LiVO3 (010) surface in Cm, from the bulk band edges / ML-HSE06 / VBM depth below vacuum 8.85 eV